# Properties predicted by machine learning (not first-principles results)

compound	space group	functional	real part of the dielectric constant at a wavelength of 633 nm
Ca-Pd-Cu compound Ca₅PdCu₄	P4/mmm, no. 123	ML-r²SCAN	-10.1
Y-Pd-Au compound Y₂Pd₂Au	C2/c, no. 15	ML-r²SCAN	-2.2
Y-Al-Cu-Au compound Y₃Al₄Cu₂Au₆	P4/mmm, no. 123	ML-r²SCAN	-8.9
MgIn2Al2	C2/m	ML-r²SCAN	-40.3
Ba2Rh3PdSb4	P-4m2	ML-r²SCAN	-3.4
Ga-Zr-Al compound Ga₃ZrAl₈	P3m1, no. 156	ML-r²SCAN	-27.1
Ba-Cu-Rh-W compound Ba₃Cu₅Rh₇W	P4/mmm, no. 123	ML-r²SCAN	-0.7
SZrSb₂Cu₂	P3̄m1, no. 164	ML-r²SCAN	3.0
CuGeTe2	P2/m	ML-r2SCAN+rVV10	9.9
Nb-Rh-Pt compound NbRhPt₃	Cmcm, no. 63	ML-r²SCAN	6.4
ordered Al₀.₅In₀.₅Sc	P4/mmm, no. 123	ML-r²SCAN	0.8
CuB₆Pd₁₂Au	P6̄m2, no. 187	ML-r²SCAN	-2.2
Sr-Ag-Zn compound Sr₂AgZn₃	Cm, no. 8	ML-r²SCAN	-8.4
Mn₃Nb₅Ge₂Mo₄	Cmmm, no. 65	ML-r²SCAN	0.3
Al-Zn-Ir-Au compound Al₃Zn₇Ir₂Au₂	P4/mmm, no. 123	ML-r²SCAN	-4.4
Mn5Rh4Ni	P4/mmm	ML-r²SCAN	-2.4
Cr-Mn-Zn compound CrMnZn₂	F4̄3m, no. 216	ML-r²SCAN	1.8
Y-Al-Ga compound Y₃Al₂Ga₉	Immm, no. 71	ML-r²SCAN	-7.8
Nd₂Ir₃Ge₅ (neodymium iridium germanide)	Ibam, no. 72	ML-r²SCAN	5.8
Sr-Pd-Pt compound SrPd₂Pt₃	P6/mmm, no. 191	ML-r²SCAN	-10.2
Au2In	C2/m	ML-r²SCAN	-20.0
Mg-Pt-Rh compound MgPtRh₂	I4̄m2, no. 119	ML-r²SCAN	-16.1
ordered Ti₂In₀.₅Ga₀.₅C	P6̄m2, no. 187	ML-r²SCAN	5.4
Ba₂ZnGeN	P2₁/m, no. 11	ML-r²SCAN	6.0